Neural-network predictions for materials that may not exist (not simulated directly).

[ML-DFT-r2SCAN] Sb3InSe6 (Pnnm, no. 58): electron band mass = 0.35 m_e